Properties predicted by machine learning for real and hypothetical materials (not calculations).

ML-DFT-r2SCAN run on VCeN3 [C2/m], (111) face finished: valence band maximum below the vacuum level = 4.95 eV
ML-DFT-r2SCAN run on Lu2Se3 [Ia-3], (111) face finished: valence band maximum below the vacuum level = 5.77 eV
ML-DFT-r2SCAN run on BaTeO3 [P21/m], (021) face finished: valence band maximum below the vacuum level = 5.49 eV
ML-DFT-r2SCAN run on BeZnSrN2 [Fmmm], (101) face finished: valence band maximum below the vacuum level = 3.24 eV